Approximate values: calculated results with some random noise added.

Next is diffusion of O-site F via O vacancies in bixbyite indium oxide (+3 charge state) (remark: The guest and the vacancy have formal charges of one sign, so they may repel, and be kept together only by the definition), where approximate DFT-HSE06 puts the 3D migration energy barrier E_m at 0.97 eV.
Evaluating the E(impurity in Si0.5Ge0.5) − E(impurity in Ge) for an interstitial F atom at the Si0.5Ge0.5-on-Ge(001) interface (1.55 x 10^14 cm^-2) (remark: the alloy is an ordered stand-in) with approximate DFT-r2SCAN gives about -0.2 eV.
Result for Sb in place of Ge or Si at the interface of Ge on Si(001) (1.69×10¹⁴ per cm²), approximate DFT-r2SCAN level, impurity energy at the interface relative to the Si interior: 0.08 eV.
If approximate DFT-r2SCAN is used for the copper Σ19(331) boundary with C incorporated interstitially at position no. 1, the resulting per-defect segregation energy is about -0.53 eV.
With the approximate DFT-r2SCAN functional, the transition level (2+/0) above E_v for O replacing As next to O replacing As in zinc blende aluminum arsenide (F-43m) (remark: the host may rearrange around O_As–O_As(0)) works out to -0.1 eV.
For a Pd5B2 contact to H-terminated diamond (001) (remark: this method failed its lab check), the approximate r2SCAN with HSE06 band edges Schottky barrier Φ_n is about 4.81 eV.
Using approximate DFT-r2SCAN, we find that the binding energy ((N_{O}-Y_{Hf})^× formed from N_{O}^• + Y_{Hf}′, > 0 is attractive) for N replacing O next to Y replacing Hf in monoclinic HfZrO4 (HZO) (Pc, ordered arrangement of the alloy atoms) is 0.5 eV.
The predicted upper limit of the migration energy for three-dimensional diffusion for interstitial Hf (Hf_{i}) diffusion in zircon-type ZrSiO4 (+4 charge state), using approximate DFT-r2SCAN, is about 2.1 eV.
In this work, the separation work for Nb4N5 (100) (I4/m) covered by YGe (001) (Cmcm) at the approximate r2SCAN+rVV10 level is 2.07 J/m^2.
Here the valence-band edge of NaMgF3 above that of CaF2 for Pnma NaMgF3(001) on Fm-3m CaF2(110) is given by approximate r2SCAN+rVV10 with HSE06 band edges as about -1.53 eV.
